To the reader: each result here is what a machine-learned model estimates the named functional would give, not a calculation or measurement. Some random noise has been added.

The estimated r2SCAN+rVV10 prediction for the relaxed separation work (lower of the values for leaving the impurity on the film or on the substrate) of an overlayer of Au(111) on Sr-terminated SrVO3(001) with Zr at a coverage of 0.25 ML at the buried interface (remark: this method has passed no lab check, and failed one on pairs that react) is 1.6 J/m^2.
The relaxed separation energy per unit area that estimated r²SCAN assigns to an overlayer of Ag(001) on Nb2O5(111) with 6.9 atoms of H per square nanometre at the buried interface (remark: not checked against measurements) is 0.3 J/m^2.
[estimated r2SCAN+rVV10] The work of separation (relaxed separated slabs minus the joined interface, per unit area, with the impurity on its preferred side) for the Mo(110)/Co-terminated CoSi(111) interface after the addition of O impurities at 5.0e14 cm⁻² (remark: this method has passed no lab check, and failed one on pairs that react) is about 2.7 J/m^2.
In this work, the relaxed separation energy per unit area for Ru(0001) in contact with RuO2(110) across an interface containing 8.5 C atoms per square nanometre (remark: this method has passed no lab check, and failed one on pairs that react) at the estimated r2SCAN+rVV10 level is about 3.3 J/m^2.
[estimated r²SCAN] The work of separation (relaxed separated slabs minus the joined interface, per unit area, with the impurity on its preferred side) for the Cu(111)/B-terminated Mo2B(001) boundary decorated with H at 9.8 atoms per nm² (remark: not checked against measurements) is about 1.99 J/m^2.
Based on estimated r²SCAN, the work of separation (relaxed separated slabs minus the joined interface, per unit area, with the impurity on its preferred side) for the Cr(110)-on-La2O3(0001) interface carrying 9.4e14 atoms/cm² of N (remark: not checked against measurements) is estimated at 1.1 J/m^2.
